In place of calculations or measurements, all entries below give a machine-learned model's estimate of what the named method would yield. Some random noise has been added.

For substitutional beryllium at the Ti2N/Ge(111) interface (remark: an idealized interface), estimated DFT (r2SCAN) gives the segregation energy (dopant energy at the best interface site minus that inside the semiconductor) as about -0.7 eV.
In this work, the pairing energy (isolated defects minus complex) for neutral defects for the iron interstitial next to silicon-site gold in zinc-blende Si0.5Ge0.5 (an ordered alloy) at the estimated hybrid DFT (HSE06) level is about 1.31 eV.
Method: estimated hybrid DFT (HSE06); property: binding energy (positive if they attract) (between neutral defects); structure: Se on Si's site next to interstitial Cl in diamond cubic Si (Fd-3m); value: about 1.5 eV.
We consider As on O's site next to Bi on Ga's site in β-Ga2O3 (C2/m), for which the estimated hybrid DFT (HSE06) complex binding energy for neutral defects (isolated defects minus complex) is about 2.6 eV.
For a system consisting of the Al(001)/TiO2(110) (rutile structure) interface with nitrogen at 13.6 atoms per nm² (remark: not checked against measurements), the estimated DFT (r2SCAN) relaxed work of separation is 1.7 J m⁻².
Note on the dopant-decorated vacancy Sb3V in diamond cubic Si (#227) with one ruthenium atom in an interstitial position attached (remark: all defects neutral): interstitial-to-cluster binding energy with estimated hybrid DFT (HSE06) is 1.9 eV.
For a Nb interstitial defect neighboring an Al interstitial defect in alpha-quartz silicon dioxide (P3221, No. 154), the binding energy for neutral defects (positive if bound) expected from estimated hybrid DFT (HSE06) is 1.1 eV.
